Machine-learning estimates, not calculations

ML-r²SCAN+rVV10 predicts that the RuO2(100) (rutile structure)–TiN(001) interface (remark: this method has passed no lab check, and failed one on pairs that react) has a work of separation of 2.6 J m-2.
ML-r²SCAN+rVV10 predicts that HfTe5(010) covered by Pt2Te3(0001) has a work of separation of 0.3 J m-2.
ML-r²SCAN+rVV10 predicts that AgCuS(110) covered by BaSnO3(110) has a work of separation of 0.8 J m-2.
ML-r²SCAN+rVV10 gives Ni3N(0001) covered by NiGe(101) a work of separation of 3.9 J m-2.
ML-r²SCAN+rVV10 gives MgRh2O4(110) covered by Zn2SnO4(010) [spinel (110)] a work of separation of 2.9 J m-2.
ML-r²SCAN+rVV10 predicts that AlGaN2(100) [wurtzite (11-20)] covered by cubic C(110) has a work of separation of 2.5 J m-2.